Cs8Sb2Po (space group Immm, #71), Sb self-interstitial by ML-r2SCAN with HSE06 band edges (remark: further charges may be stable) -> trap level E_t − E_v (+/0) 0.38 eV
MgCa4Si2N6 (space group Fddd, #70), O-on-N substitution by ML-HSE (remark: further charges may be stable) -> trap level E_t − E_v (+/0) 3.24 eV
MgB2C2 (space group Cmce, #64), Al-on-Mg substitution by ML-HSE (remark: further charges may be stable) -> trap level E_t − E_v (+/0) 1.77 eV
InBO3 (space group R-3c, #167), Si-on-B substitution by ML-HSE (remark: further charges may be stable) -> trap level E_t − E_v (+/0) 4.46 eV